{"formula": "GeS(100) (Pnma)/AlTaO4(010) (Pbcn) heterointerface, fit 4", "xc": "ML-r2SCAN+rVV10 with HSE06 band edges", "hole barrier from the film into the substrate [eV]": 2.68}